Estimates, from a fitted model

For each compound: ML-estimated second-order elastic constant C12 [GPa]; ML-estimated atomic volume [Å³ per atom]; ML-estimated thermal conductivity [W m⁻¹ K⁻¹]; ML-estimated formation enthalpy [eV/atom]
cobalt sesquisulfide [I4_1/amd] 59, 14.9, 7.7, -0.52
Co0.11In0.89 [P-6m2] 44, 23, 22.0, -0.04
Sn0.22P0.78 32, 21, 11.6, -0.08
CdH2 [Fm-3m] 28, 12.0, 3.79, 0.17
MoCoF6 3.2, 13.3, 2.87, -2.5
Ca0.18Y0.3F2.82 14, 16.0, 1.31, -2.2
dinickel germanide [Fm-3m] 160, 11.6, 22.6, -0.30
Pd5PtY3 110, 18.3, 16.1, -0.9